Machine-learning estimates, not calculations

formula; theory; remark; work of interfacial separation [J/m²]
orthorhombic Y₄C₅(010)/orthorhombic SrCaSn(100) interface; surrogate r2SCAN+rVV10; this method failed a lab check: work of separation; 1.24
cubic AlAs(100)/orthorhombic InGaN₂(010) [wurtzite (10-10)] interface; surrogate r2SCAN+rVV10; -; 2.34